This document contains no calculations or measurements, only machine-learned estimates of what each named method would give. Some random noise has been added.

The film-substrate work of separation (including relaxation, with the impurity remaining on the surface where it is more stable) that surrogate DFT-r2SCAN assigns to the Sr(111)/ζ-Fe2N-type V₂C(111) interface with S at 0.38 monolayer coverage (remark: not checked against measurements) is 1.6 J/m².
For ZrO₂(001) (tetragonal zirconia type) covered first with O at a dose of 7.7e14 cm^-2 and then with Ta(110) (remark: not checked against measurements), the work of adhesion (energy per area to part the interface into relaxed surfaces, leaving the impurity where the energy is lower) expected from surrogate DFT-r2SCAN is 1.2 J/m².
The surrogate r²SCAN+rVV10 number for the work of separation of a layer of In(101) on a substrate of Ta-terminated ε-Fe2N-type Ta₂N(0001) with 2.5 atoms of O per square nanometre sandwiched between them (remark: this method has passed no lab check, and failed one on pairs that react) is 2.2 J/m².
The surrogate r²SCAN+rVV10 relaxed separation work (lower of the values for leaving the impurity on the film or on the substrate) for Al-terminated γ-LiAlO2-type LiAlO₂(101) coated with Fe(110), with an amount of S equivalent to 0.71 ML at the boundary (remark: this method failed a lab check: a work of adhesion's change between two substrates) is 0.3 J/m².
Surrogate DFT-r2SCAN interfacial work of separation (both surfaces relaxed, impurity retained by the one that binds it more strongly) for a film of Na(110) on B-terminated aluminium diboride-type TiB₂(0001) with 2.8e14 atoms/cm² of H at the interface (remark: not checked against measurements): 1.61 J/m².
Applied to CuAu(101) bonded to Co2Si-type Ni₂Si(210) with N at a dose of 1.3e15 cm^-2 in between (remark: this method has passed no lab check, and failed one on pairs that react), surrogate r²SCAN+rVV10 gives the relaxed interfacial work of separation as about 0.3 J/m².
The value we adopt for the surrogate DFT-r2SCAN relaxed work of separation (impurity left on the energetically preferred surface) of the Al(111)/B-terminated aluminium diboride-type AlB₂(0001) boundary decorated with C at a coverage of 0.62 ML (remark: not checked against measurements) is 1.1 J/m².
For the Sn(100)/V-terminated 211 MAX-type V₂AlC(0001) stack with 7.0 N atoms per square nanometre between the layers (remark: not checked against measurements), the work of adhesion (energy per area to part the interface into relaxed surfaces, leaving the impurity where the energy is lower) at the surrogate DFT-r2SCAN level of theory is 1.0 J/m².
In surrogate r²SCAN+rVV10, the relaxed interfacial work of separation associated with the interface between Co(0001) and In₂O₃(112̄0) (corundum type) containing O at a coverage of 1/4 ML (remark: this method failed a lab check: a work of adhesion's change between two substrates) is about 1.4 J/m².
The surrogate r²SCAN+rVV10 functional places the interfacial work of separation for the Al(111)/wurtzite-type AlN(101̄0) boundary decorated with N at 1/3 monolayer coverage (remark: this method failed its lab check) at 2.88 J/m².
Surrogate r²SCAN+rVV10 | the Tl(0001)/rock salt-type KBr(001) stack with 5.5e14 atoms/cm² of B between the layers (remark: this method failed a lab check: a work of adhesion's change between two substrates) | relaxed separation energy per unit area | 0.28 J/m²
Estimated work of separation after relaxation for the Au(111)/ZrO₂(001) (baddeleyite type) interface after the addition of an amount of F equivalent to 3/4 ML (remark: this method failed a lab check: a work of adhesion's change between two substrates) (surrogate r²SCAN+rVV10): 1.9 J/m².
With exchange and correlation described by surrogate r²SCAN+rVV10, the relaxed work of separation for the interface between NiAl(110) and N-terminated TaN(112̄1) (ε-TaN type) containing Al at 7.1 atoms per nm² (remark: this method has passed no lab check, and failed one on pairs that react) is about 2.9 J/m².
[surrogate DFT-r2SCAN] The work of separation (relaxed separated slabs minus the joined interface, per unit area, with the impurity on its preferred side) for Cu(111) on rutile-type RuO₂(110) with 1.1e15 atoms/cm² of F where the two meet (remark: not checked against measurements) is 0.9 J/m².
For the relaxed separation work (lower of the values for leaving the impurity on the film or on the substrate) of Al₃Sc(111) on rhombohedral trifluoride-type AlF₃(011̄2) with C at an areal density of 2.1 nm^-2 where the two meet (remark: this method failed a lab check: a work of adhesion's change between two substrates), surrogate r²SCAN+rVV10 yields 0.7 J/m².
